# Neural-network predictions for possibly hypothetical materials (not simulated directly)

When Fe₆₈B₂₅Co₇ glass is calculated with ML-DFT (r2SCAN) (remark: a learned potential made the glass), the energy of formation is 0.00 eV atom⁻¹.